Machine-learning estimates, not calculations

We ran ML-hybrid DFT (HSE06) on P on Si's site next to interstitial Na in diamond cubic Si [Fd-3m] (remark: shallow levels aren't counted) and found that its (0/2+) defect level above the top of the valence band is 0.84 eV.